# ML estimates for possibly hypothetical materials (not first-principles results)

When Ni5Si7 [I4mm] is calculated with ML-DFT (r2SCAN), the reflectance (450 nm) is 48.4 %.

We ran ML-r2SCAN+U shifted to the HSE06 gap on KV(SO4)2 [R-3] and found that its onset of direct absorption at 10 per μm is 5.08 eV.